Machine-learning estimates, not calculations

ML-predicted r2SCAN+rVV10 gives Pm-3m SrHg(100) on Pnma Sb2S3(101) (remark: this method failed a lab check: work of separation) an interfacial work of separation of 1.8 J m-2. ML-predicted r2SCAN+rVV10 predicts that P-6m2 NbN (10-10) on Imma BaPbO3 (121) (remark: this method failed a lab check: work of separation) has an interfacial work of separation of 2 J m-2. ML-predicted r2SCAN+rVV10 gives Pm-3m NdCd(110) on P213 RhSi(110) an interfacial work of separation of 2.7 J m-2. ML-predicted r2SCAN+rVV10 gives Fd-3m PrMg2 (110) on Fd-3m Pd13Te3 (100) an interfacial work of separation of 3.5 J m-2. ML-predicted r2SCAN+rVV10 predicts that Pnma PtSi (101) on Pnma Sr2Sn (001) (remark: this method failed a lab check: work of separation) has an interfacial work of separation of 1.9 J m-2. ML-predicted r2SCAN+rVV10 predicts that Pm-3m FeCo (110) on P4/mmm K2PdCl4 (001) (remark: this method failed a lab check: work of separation) has an interfacial work of separation of 0.3 J m-2. ML-predicted r2SCAN+rVV10 gives Cmcm ZrSi2(021) on R3m NiS(11-20) an interfacial work of separation of 2.1 J m-2. ML-predicted r2SCAN+rVV10 gives P6/mmm ZrB2 (10-11) on Fm-3m Na2S (111) (remark: this method failed a lab check: work of separation) an interfacial work of separation of 0.6 J m-2. ML-predicted r2SCAN+rVV10 gives P-31c Ti6O (10-10) on Fm-3m Yb (100) an interfacial work of separation of 2.1 J m-2. ML-predicted r2SCAN+rVV10 gives Im-3m Cr (100) on R-3m NaYS2 (0001) (remark: this method failed a lab check: work of separation) an interfacial work of separation of 0.4 J m-2. ML-predicted r2SCAN+rVV10 gives P6_3/mmc Zn (0001) on P6/mmm SrAg5 (0001) an interfacial work of separation of 1.7 J m-2. ML-predicted r2SCAN+rVV10 gives Cmcm ScGe2 (021) on I4_1md NbAs (103) an interfacial work of separation of 1.8 J m-2. ML-predicted r2SCAN+rVV10 predicts that Pm-3m TbHg(100) on P63mc MoN(10-10) has an interfacial work of separation of 3.7 J m-2. ML-predicted r2SCAN+rVV10 gives P6/mmm Li3N(10-10) on Pm-3m SrZrO3(100) an interfacial work of separation of 1.9 J m-2. ML-predicted r2SCAN+rVV10 predicts that I4_1/amd Mo2N (100) on Fm-3m Na2Te (111) (remark: this method failed a lab check: work of separation) has an interfacial work of separation of 0.6 J m-2. ML-predicted r2SCAN+rVV10 predicts that Fm-3m Mg2Ge (110) on I4/m Ga2Te5 (101) has an interfacial work of separation of 0.8 J m-2. ML-predicted r2SCAN+rVV10 gives P6422 TaSi2(0001) on Pm-3m CoGa(110) an interfacial work of separation of 3.8 J m-2. ML-predicted r2SCAN+rVV10 gives Fm-3m PbTe (100) on P6_3/mmc GaSe (0001) an interfacial work of separation of 0.3 J m-2. ML-predicted r2SCAN+rVV10 predicts that I-42d CuAlTe2(110) on R3m CsGeI3(11-20) has an interfacial work of separation of 0.3 J m-2. ML-predicted r2SCAN+rVV10 gives I41/amd Sn(100) on P21/c LaTaO4(100) (remark: this method failed a lab check: work of separation) an interfacial work of separation of 0.5 J m-2. ML-predicted r2SCAN+rVV10 predicts that P4/mmm FePt (001) on I-42d AgGaSe2 (110) (remark: this method failed a lab check: work of separation) has an interfacial work of separation of 2.3 J m-2. ML-predicted r2SCAN+rVV10 predicts that KMgF3 (110) (cubic perovskite structure) covered by RuAl (110) (remark: this method failed a lab check: a work of adhesion's change between two substrates) has an interfacial work of separation of 0.6 J m-2. ML-predicted r2SCAN+rVV10 gives P6_3/mmc Dy (0001) on F-43m BN (110) (remark: this method failed a lab check: work of separation) an interfacial work of separation of 2.5 J m-2. ML-predicted r2SCAN+rVV10 predicts that Pm-3m HfRu (100) on P-6m2 LiPd (0001) has an interfacial work of separation of 4.5 J m-2. ML-predicted r2SCAN+rVV10 gives Pnma AlO2H(100) on P4mm PbTiO3(210) an interfacial work of separation of 0.8 J m-2. ML-predicted r2SCAN+rVV10 gives I41/amd Sn(101) on Pm-3m MgAu(100) an interfacial work of separation of 1.6 J m-2. ML-predicted r2SCAN+rVV10 gives ZnTiO3 (0001) (ilmenite structure) covered by Os (0001) (remark: this method failed a lab check: a work of adhesion's change between two substrates) an interfacial work of separation of 1.3 J m-2. ML-predicted r2SCAN+rVV10 predicts that P6_3/mmc Zn (10-10) on Fm-3m ScB12 (111) has an interfacial work of separation of 2.4 J m-2. ML-predicted r2SCAN+rVV10 gives Pm-3m TiTc(100) on P-3m1 Zr5Te6(11-20) an interfacial work of separation of 3.6 J m-2. ML-predicted r2SCAN+rVV10 gives Imm2 Cu2GeTe3(010) on Im-3m Na(110) an interfacial work of separation of 1.5 J m-2. ML-predicted r2SCAN+rVV10 gives Pm-3m VRh3 (110) on Pm-3m YPt3 (100) an interfacial work of separation of 5 J m-2. ML-predicted r2SCAN+rVV10 predicts that Pnma BaCu2S2(001) on F-43m LuNiSb(110) has an interfacial work of separation of 2 J m-2.